However they are worded, all statements below give machine-learned estimates of the named method's results, not calculations or measurements. Some random noise has been added.

With surrogate HSE06 hybrid DFT, the pair binding energy (neutral pair from neutral constituents, energy cost of separating the pair) for a Cu interstitial complexed with a Mn interstitial in zinc-blende Si0.5Ge0.5 (No. 216, long-range-ordered alloy) is about 0.8 eV.
For reference, the surrogate HSE06 hybrid DFT binding energy (neutral pair from neutral constituents, energy released on pairing) for Al_i–Ti_i in α-Ge is 0.92 eV.
We report the surrogate HSE06 hybrid DFT incremental interstitial binding energy for an interstitial iron atom attached to a cluster of three Si substituted next to a vacancy in diamond-cubic Ge (remark: all defects neutral) as 4.8 eV.
Property: interstitial trapping energy; system: interstitial sodium added to a complex of one vacancy and three Ge on adjoining lattice sites in silicon-I (remark: all defects neutral); surrogate HSE06 hybrid DFT value: about 2.4 eV.
For Mn on Si's site next to O on Si's site in diamond cubic Si (Fd-3m), we find the surrogate HSE06 hybrid DFT binding energy of the complex for neutral defects (isolated defects minus complex) to be about 1.93 eV.
Surrogate HSE06 hybrid DFT predicts the binding energy for neutral defects (isolated defects minus complex) for Ag on Si's site next to interstitial W in zinc-blende SiGe (F-43m, an ordered alloy) to be about 1.5 eV.
Turning to a single Ga3InV defect in diamond cubic elemental silicon (Fd-3m) (remark: all defects neutral), the surrogate HSE06 hybrid DFT total vacancy-dopant binding energy amounts to about 5.5 eV.
The attachment energy (one extra neutral interstitial joining a neutral cluster, positive if bound) for a monovacancy with four As substituted in its first shell in diamond cubic Si (Fd-3m) after capturing an extra nitrogen atom between lattice sites, according to surrogate HSE06 hybrid DFT, is about -0.2 eV.
The surrogate HSE06 hybrid DFT prediction for the binding energy (positive if they attract) (between neutral defects) of B substituting for Ge adjacent to Au substituting for Ge (BGe–AuGe) in zincblende Si0.5Ge0.5 (No. 216, alloy with ordered site occupancy) is 0.2 eV.
For a defect pair of Cr at a substitutional site and interstitial vanadium in α-Ge, we find the surrogate HSE06 hybrid DFT association energy (positive if bound) for neutral defects to be 3.1 eV.
Result for the Nb_Si–Nb_i center in diamond cubic Si, surrogate HSE06 hybrid DFT level, binding energy (positive if they attract) (between neutral defects): 1.82 eV.
What does surrogate HSE06 hybrid DFT give for the association energy (neutral pair from neutral constituents, positive = bound) of the Re–N complex (ReSi–NSi) in diamond cubic Si? about 2.0 eV.
Estimated binding energy of the added interstitial for the complex formed when an extra tungsten atom between lattice sites joins the S4V cluster in diamond cubic Si (Fd-3m) (remark: all defects neutral) (surrogate HSE06 hybrid DFT): about 0.8 eV.
[surrogate HSE06 hybrid DFT] The association energy (neutral defects, > 0 is attractive) for Mo_i-Nb_i in elemental silicon is about 0.75 eV.
For the binding energy of the complex for neutral pair from neutral constituents (energy cost of separating the pair) for the (Zn_{Ge}–Co_{Ge}) defect complex in diamond-cubic Ge, the surrogate HSE06 hybrid DFT value is 0.2 eV.
Applied to the gold-nitrogen pair (Au_{i}–N_{Ge}) in Ge, surrogate HSE06 hybrid DFT gives the pair binding energy (neutral defects, energy cost of separating the pair) as 1.7 eV.
